Rough figures, taken from calculations and perturbed at random

We ran approximate r²SCAN on Fe migration by the interstitial mechanism in ZnO (P63mc) (wurtzite, charge +2, unpaired electrons: 4) and found that its migration barrier within the (0 0 1) plane is 0.02 eV.

We ran approximate HSE06 on an As vacancy defect paired with a Be substitutional on Ga (Vac_As–Be_Ga) in zinc-blende gallium arsenide (F-43m, cubic) (remark: the host may rearrange around Be_Ga–v_As(-2); v_As can rearrange into a lower defect) and found that its binding energy (positive if bound) for Be_Ga⁻¹ + Vac_As⁻¹ ⇌ (Be_Ga-Vac_As)⁻² is 0.1 eV.

When an Al vacancy defect paired with a Cl substitutional on O (Vac_Al–Cl_O) in α-alumina (R-3c, rhombohedral) is calculated with approximate HSE06 (remark: Cl_O–v_Al can rearrange into a lower defect; v_Al can rearrange into a lower defect), the binding energy (positive if bound) for neutral defects is 9.69 eV.

When Ti on Mg's site next to interstitial H in MgO (Fm-3m) is calculated with approximate HSE06, the binding energy (positive if bound) for Ti_Mg⁺² + H_i⁺¹ ⇌ (Ti_Mg-H_i)⁺³ is -0.96 eV.